## cubic Mn11GaCo10 (space group #225), (3 3 1) surface
ML-r2SCAN results
E_vac − EF: 4.12 eV

## largely disordered La3Ta on a-SiO2
ML-r2SCAN results
remark: a learned potential made the glass; this method failed a lab check
Φm,eff: 3.04 eV

## rhombohedral ScWN3 (space group #161)
ML-r2SCANh results
predicted energy gap: 2.47 eV

## Hf3ZrO8 (space group P-1), Sc on Hf's site
ML-r2SCAN with HSE06 band edges results
remark: further charges may be stable
acceptor ionization energy (0/-1): 0.80 eV